Values estimated by a neural network for real and hypothetical materials (not first-principles results):

Crystal  Symmetry  Method  Remark  Highest optical phonon frequency at Γ [cm^-1]
Ga3FeO6  C2  ML-r²SCAN  without LO-TO splitting  732
Pu2Te3O10  Pbcn, orthorhombic  ML-r2SCAN+rVV10  without LO-TO splitting  806
Zn3Sc8AlAu16  Pm  ML-r2SCAN+U  without LO-TO splitting  249
rubidium terbium cadmium telluride (RbTbCdTe3)  Cmcm, orthorhombic  ML-r2SCAN+rVV10  without LO-TO splitting  166
strontium neodymium oxide (Sr2Nd2O5)  Pnma, orthorhombic  ML-r²SCAN  without LO-TO splitting  585
barium calcium iron fluoride (BaCaFeF7)  P2/c, monoclinic  ML-r2SCAN+U  without LO-TO splitting  560
Rb2Al2P2O  C2/m  ML-r2SCAN+U  without LO-TO splitting  737
rubidium sodium scandium oxide (RbNa3Sc2O5)  Cmcm, orthorhombic  ML-HSE06  without LO-TO splitting  690
SrPd(PO4)2  C2/c, monoclinic  ML-r²SCAN  without LO-TO splitting  1176
erbium gallium oxide (ErGaO3)  P6_3cm, hexagonal  ML-r²SCAN  without LO-TO splitting  716
mercuric sulfide  Pa-3, cubic  ML-HSE06  without LO-TO splitting  291
titanium beryllium ruthenium sulfide (Ti6Be3RuS2)  P4/mmm, tetragonal  ML-r²SCAN  without LO-TO splitting  575
nickel cobalt oxide (Ni3Co2O6)  C2/c, monoclinic  ML-r2SCAN+U  without LO-TO splitting  614
Tl(NH3)2Br  C2/c, monoclinic  ML-r²SCAN  without LO-TO splitting  3399
lutetium vanadium silicide (LuVSi)  P4/nmm, tetragonal  ML-r²SCAN  without LO-TO splitting  357
BaBi13 intermetallic  Fm-3c, cubic  ML-r²SCAN  without LO-TO splitting  120
YAuIn  P21/m  ML-r²SCAN  without LO-TO splitting  163
Sr6V2SnRh9O31  Cmc2_1, orthorhombic  ML-r²SCAN  without LO-TO splitting  760
silver tantalum selenide (Ag3TaSe4)  P-43m, cubic  ML-r2SCAN+rVV10  without LO-TO splitting  253
GeSnSO6  P-31c, trigonal  ML-r2SCAN+U  without LO-TO splitting  905
K4RbZr3Tl5Te11  P2_1/c, monoclinic  ML-r²SCAN  without LO-TO splitting  214
MnY2B10O19  C2, monoclinic  ML-r²SCAN  without LO-TO splitting  1432
La2Mn3Ni13As4P5  P2_1/m, monoclinic  ML-r²SCAN  without LO-TO splitting  398
cadmium iridium oxide (Cd2IrO4)  Pnma, orthorhombic  ML-HSE06  without LO-TO splitting  732
sodium gadolinium oxide (NaGdO2)  I4_1/amd, tetragonal  ML-r²SCAN  without LO-TO splitting  426
YMnAu4 intermetallic  P4/mmm, tetragonal  ML-r²SCAN  without LO-TO splitting  181
Lu2Ni(SO4)2(TeO3)2  P-1, triclinic  ML-r²SCAN  without LO-TO splitting  1182
Be2GeO4  Pc, monoclinic  ML-r²SCAN  without LO-TO splitting  954
Rb2SrIn3SiPb  P2_1, monoclinic  ML-r²SCAN  without LO-TO splitting  277
K9Ce7HfSnTe18  P-1  ML-r2SCAN+rVV10  without LO-TO splitting  160
V(CO3)2  P21/c  ML-r2SCAN+U  without LO-TO splitting  1540
Ga5P3Se3  Pmm2, orthorhombic  ML-r2SCAN+rVV10  without LO-TO splitting  389